Rough figures, taken from calculations and perturbed at random

crystal & system & functional & remark & result \\
\hline
wurtzite AlN & B_Al-O_N complex & approximate HSE06 & - & 0/-1 level, VBM-referenced 5.24 eV \\
A-La2O3 & substitutional F on the O sublattice next to an O atom at an interstitial site & approximate HSE06 & the host may rearrange around F_O–O_i(-3) & binding energy (positive if they attract) (F_O(-1) + O_i(-2) → F_O–O_i(-3)) 0.69 eV \\
In2O3 & interstitial Mg atom [+2], bixbyite & approximate r2SCAN & - & diffusion barrier (in all three dimensions) 1.46 eV \\
polar orthorhombic HfO2 & Si on the Hf site beside a F_O substitution & approximate HSE06 & - & binding energy (positive if they attract) (F_O(+1) + Si_Hf(-2) → F_O–Si_Hf(-1)) 0.63 eV \\